Machine-learning estimates, not calculations

{"formula": "hexagonal CuS(0001) on a L10 NbIr(101) substrate", "xc": "ML-predicted r2SCAN+rVV10", "separation work [J/m2]": 3.1}
{"formula": "tetragonal Nb5Si3(100) on an A15 Cr3Si(100) substrate", "xc": "ML-predicted r2SCAN+rVV10", "separation work [J/m2]": 4.4}
{"formula": "Pnma SrTa2O6(001) on F-43m ZnSe(110)", "xc": "ML-predicted r2SCAN+rVV10", "separation work [J/m2]": 0.5}
{"formula": "tetragonal Sn(100) on a trigonal GeO2(10-10) substrate", "xc": "ML-predicted r2SCAN+rVV10", "remark": "this method failed a lab check: work of separation", "separation work [J/m2]": 1.6}
{"formula": "monoclinic Nb6C5(110) on an orthorhombic Cs2Se3(110) substrate", "xc": "ML-predicted r2SCAN+rVV10", "remark": "this method failed a lab check: work of separation", "separation work [J/m2]": 2.3}
{"formula": "P4/nmm InBi(001) on P63/m Ti3Se4(10-10)", "xc": "ML-predicted r2SCAN+rVV10", "separation work [J/m2]": 0.8}
{"formula": "L10 NbIr(101) on a bcc Na(110) substrate", "xc": "ML-predicted r2SCAN+rVV10", "separation work [J/m2]": 1.4}
{"formula": "fcc Cu(100) on a chalcopyrite ZnSnSb2(100) substrate", "xc": "ML-predicted r2SCAN+rVV10", "remark": "this method failed a lab check: work of separation", "separation work [J/m2]": 1.6}
{"formula": "AlB2-type YSi2(10-11) on a β-Ta2N(10-10) substrate", "xc": "ML-predicted r2SCAN+rVV10", "separation work [J/m2]": 3.1}
{"formula": "W(110)/Ti-terminated Ti2AlN(0001) (211 MAX structure) interface", "xc": "ML-predicted r2SCAN+rVV10", "remark": "this method has passed no lab check, and failed one on pairs that react", "ideal work of separation (W_sep) [J/m2]": 6.2}
{"formula": "tetragonal NiF2(110) on a cubic Li3Sb(110) substrate", "xc": "ML-predicted r2SCAN+rVV10", "separation work [J/m2]": 1.3}
{"formula": "cubic Rb2Se(110) on an orthorhombic PtO2(010) substrate", "xc": "ML-predicted r2SCAN+rVV10", "separation work [J/m2]": 1.1}
{"formula": "P6/mmm VB2(10-11) on Pm-3m TbHg(111)", "xc": "ML-predicted r2SCAN+rVV10", "separation work [J/m2]": 2.7}
{"formula": "rhombohedral Y2C(0001) on a tetragonal FePd(101) substrate", "xc": "ML-predicted r2SCAN+rVV10", "separation work [J/m2]": 3.3}
{"formula": "fcc Pt(100) on a cubic GaN(100) substrate", "xc": "ML-predicted r2SCAN+rVV10", "remark": "this method failed a lab check: work of separation", "separation work [J/m2]": 4.4}
{"formula": "P6422 TaSi2(10-10) on Fm-3m KBr(110)", "xc": "ML-predicted r2SCAN+rVV10", "remark": "this method failed a lab check: work of separation", "separation work [J/m2]": 1}